{"formula": "Ca7In3GaFe2Rh", "sg": "Pbam", "xc": "ML-r²SCAN", "saturation magnetization [T]": 0.00}